Machine-learned estimates follow: all values approximate what the named method would give, and none is a calculation or measurement. Some random noise has been added.

Modelling Re(0001) on zircon-type YVO4(100) with C at a coverage of 0.43 ML between them (remark: not checked against measurements) with ML-predicted r2SCAN, one finds that the relaxed separation work is 0.6 J/m2.
Checked the ML-predicted HSE06 pair binding energy (neutral charge states, negative if unbound) for Ca substituting for Si directly beside the Pt interstitial in Si (Fd-3m) and got 2.7 eV.
We report the ML-predicted HSE06 incremental binding energy (separate cluster and interstitial minus the combined complex, all neutral) for interstitial Cl bound to a dopant-vacancy complex of composition S2V in Ge (Fd-3m) as 3.2 eV.
With the ML-predicted r2SCAN functional, the work of adhesion (energy per area to part the interface into relaxed surfaces, leaving the impurity where the energy is lower) for orthorhombic perovskite-type YAlO3(100) covered first with 1.3e15 atoms/cm² of H and then with Ta(110) (remark: not checked against measurements) works out to about 0.97 J/m².
The best-site segregation energy (interface minus semiconductor interior) obtained with ML-predicted r2SCAN for IrSi (MnP type) on SiGe(110) with interstitial Mo at the interface (remark: an idealized interface) is -0.3 eV.
Turning to a film of Ta(110) on BaO-ended BaTiO3(001) (cubic perovskite structure) with 8.4 atoms/nm² of S at the interface (remark: this method failed a lab check: a work of adhesion's change between two substrates), the ML-predicted r2SCAN+rVV10 relaxed work of separation (impurity left on the energetically preferred surface) amounts to about 0.8 J/m2.
Within the ML-predicted r2SCAN+rVV10 approximation, the relaxed separation work for Ir(001) on rhombohedral perovskite-type LaAlO3(11-20) with O at an areal density of 6.6 nm^-2 where the two meet (remark: this method failed a lab check: a work of adhesion's change between two substrates) takes the value 2.27 J/m².
Going by ML-predicted HSE06, the pairwise binding energy for the Ta-on-Si substitution next to Au occupying one Si site in silicon (remark: all defects neutral) should be 1.3 eV.
